# Neural-network predictions for materials that may not exist (not first-principles results)

Si28S72 glass by ML-r2SCAN+rVV10 (remark: a learned potential made the glass) -> average bond distance 2.124 Å
Zn3TeSe2 (Cc, no. 9) by ML-r2SCAN -> upper limit of the phonon spectrum 235 cm-1
AgNb2PS10 (C2/c, no. 15) by ML-r2SCAN -> total magnetic moment per atom 0.000 μB per atom
Sr12Al2SiAg2Ge (R-3m) by ML-r2SCAN+rVV10 -> unscreened free-carrier plasma energy ħω_p 1.45 eV